Machine-learning estimates, not calculations

crystal  method  remark  ideal work of separation [J/m^2]
ScAl₃(110)/Cr₃C₂(101)  ML-predicted r2SCAN+rVV10  -  4.07
HfMo₂(100)/VNi₃(001)  ML-predicted r2SCAN+rVV10  -  4.84
P4/mmm TiAl(110) on Pnma Ru4Si3(001)  ML-predicted r2SCAN+rVV10  -  4.07
Pm-3m YbHg(111) on Pm-3m Sc3InN(110)  ML-predicted r2SCAN+rVV10  -  1.9
Nb(110)/Mo(111)  ML-predicted r2SCAN+rVV10  -  4.44
Nb₂C(201)/PtS(110)  ML-predicted r2SCAN+rVV10  this method failed a lab check: work of separation  3.48
Im-3m Na(110) on Pnma SrY2O4(101)  ML-predicted r2SCAN+rVV10  this method failed a lab check: work of separation  0.65
Pnnm CaCl2(100) on Pnnm RuSb2(010)  ML-predicted r2SCAN+rVV10  -  0.23
C2/m Sr2Ru3O10(10-1) on Pnma SrRuO3(010)  ML-predicted r2SCAN+rVV10  -  1.85
Ta(110) on top of rutile-type ZnF₂(100)  ML-predicted r2SCAN+rVV10  this method has passed no lab check, and failed one on pairs that react  2.32
Im-3m Na(100) on Pnma BaBr2(001)  ML-predicted r2SCAN+rVV10  this method failed a lab check: work of separation  0.34
SrPd₂(111)/Pd(100)  ML-predicted r2SCAN+rVV10  -  2.59
Cr(100)/Cu(111)  ML-predicted r2SCAN+rVV10  -  2.85
Zr(0001) on top of C-terminated antiperovskite-type Ti₃AlC(001)  ML-predicted r2SCAN+rVV10  this method has passed no lab check, and failed one on pairs that react  3.75
AgMg(110) on top of fluorite-type ThO₂(110)  ML-predicted r2SCAN+rVV10  this method failed a lab check: a work of adhesion's change between two substrates  0.97
LaRh₂(100)/YScO₃(100)  ML-predicted r2SCAN+rVV10  this method failed a lab check: work of separation  1.66